Estimates for ideal, clean interfaces

Ta2AlC(0001) on LaB6(111) | ML-estimated r²SCAN+rVV10 | work of separation: 4.33 J/m²